In0.5625Al0.1875Ga0.25As/Al0.4375Ga0.5625Sb on InP(001) by ML-HSE06 + SOC (remark: this method failed a lab check) -> electron barrier from the first layer into the second 0.75 eV
Ga0.5625Al0.4375N/Al0.8125In0.1875N (substrate: AlN(0001)) by ML-HSE06 + SOC (remark: this method failed a lab check) -> electron barrier from the first layer into the second -0.33 eV
InP/MgTe0.375S0.625 (substrate: InAs(110)) by ML-HSE06 + SOC (remark: this method failed a lab check) -> electron barrier from the first layer into the second 1.06 eV
In0.625Ga0.375As0.0625P0.9375/Hg0.375Cd0.625Se0.5625Te0.4375 (substrate: GaSb(001)) by ML-HSE06 + SOC (remark: this method failed a lab check) -> electron barrier from the first layer into the second -0.31 eV
AlSb0.625As0.375/Al0.1875In0.8125As (substrate: Al0.3125Ga0.6875Sb(001)) by ML-HSE06 + SOC (remark: this method failed a lab check) -> electron barrier from the first layer into the second -0.90 eV
In0.3125Al0.3125Ga0.375As0.3125P0.6875/In0.0625Al0.5Ga0.4375As0.375Sb0.625 (substrate: InP(001)) by ML-HSE06 + SOC (remark: this method failed a lab check) -> electron barrier from the first layer into the second 0.36 eV
MgS0.4375Se0.5Te0.0625/GaSb (substrate: ZnTe(001)) by ML-HSE06 + SOC (remark: this method failed a lab check) -> electron barrier from the first layer into the second -0.28 eV
Ga0.125In0.875As/GaAs (substrate: InAs(001)) by ML-HSE06 + SOC (remark: this method failed a lab check) -> electron barrier from the first layer into the second 0.22 eV
Ge0.25Si0.75/GaAs (substrate: Ge(110)) by ML-HSE06 + SOC (remark: this method failed a lab check) -> electron barrier from the first layer into the second 0.28 eV
In0.5625Ga0.4375As/In0.25Al0.75As0.375Sb0.625 on InAs(001) by ML-HSE06 + SOC (remark: this method failed a lab check) -> electron barrier from the first layer into the second 1.21 eV
Ge0.3125Si0.6875/Si0.78125Ge0.15625Sn0.0625 (substrate: Si0.75Ge0.25(001)) by ML-HSE06 + SOC (remark: this method failed a lab check) -> electron barrier from the first layer into the second -0.05 eV
In0.75Al0.25As0.875Sb0.125/Al0.75Ga0.25As0.1875Sb0.8125 (substrate: GaSb(001)) by ML-HSE06 + SOC (remark: this method failed a lab check) -> electron barrier from the first layer into the second 1.03 eV
Ga0.5In0.5P/Al0.125In0.875P (substrate: InP(001)) by ML-HSE06 + SOC (remark: this method failed a lab check) -> electron barrier from the first layer into the second -0.02 eV
Ge0.34375Si0.65625/Ge0.375Si0.625 (substrate: GaAs(001)) by ML-HSE06 + SOC (remark: this method failed a lab check) -> electron barrier from the first layer into the second 0.04 eV
Al0.3125Ga0.6875As/Cd0.125Mg0.875S on InAs0.1875P0.8125(001) by ML-HSE06 + SOC (remark: this method failed a lab check) -> electron barrier from the first layer into the second 0.40 eV
InP0.1875As0.8125/Al0.25Ga0.75As0.4375Sb0.5625 (substrate: GaSb(001)) by ML-HSE06 + SOC (remark: this method failed a lab check) -> electron barrier from the first layer into the second 0.62 eV